Estimates, from a fitted model

For each compound: ML-estimated lattice constant c [angstroms]; ML-estimated bulk modulus K [GPa]; ML-estimated formation enthalpy [eV atom⁻¹]; ML-estimated highest optical phonon frequency [cm-1]
CaRbCl3 (P6_3/mmc, no. 194), 11.67 22.4 -2.61 270
Mn5Si0.95B2P0.05 (I4/mcm, no. 140), 11.47 168 -0.39 620
Na2Ti0.6Mo0.4C3SeN3 (I4_1/amd, no. 141), 10.25 23.7 -0.32 2000
Ag9Mn3Dy2P7 (P-6, no. 174), 4.117 92 -0.38 320
Mg2K3F7 (I4/mmm, no. 139), 15.81 58 -3.49 480
Rh2S9Cl6 (I4_1/a, no. 88), 8.18 13.3 -0.42 530
Zn0.95Fe0.05S (P6_3mc, no. 186), 7.83 77 -1.02 340
V2P0.87As0.13C (P6_3/mmc, no. 194), 11.37 221 -0.70 680
Cu2Nd2Ca3S2O5 (I4/mmm, no. 139), 16.01 97 -2.72 560
AgScSO (P4/nmm, no. 129), 10.37 92 -2.05 550
Mn2Sb5 (P4/mbm, no. 127), 5.58 52 -0.10 200
Fe4I6O (P63mc), 7.48 19.9 -0.53 490
W3Re2Sr8O24 (R-3m, no. 166), 22.14 98 -2.72 940
Ca3In4Co8 (P63mc), 7.54 83 -0.16 270
Pt9Ru8Dy26 (P4/mbm, no. 127), 7.78 93 -0.78 200
Cu8.06Pd1.794Sn3.0202As0.1258 (P63/m), 6.45 120 -0.19 230